amorphous B₃₃Co₁₉Fe₃₇Zr₁₁
functional: ML-r²SCAN
remark: a learned potential made the glass
mass density ρ_m: 7.16 g/cm^3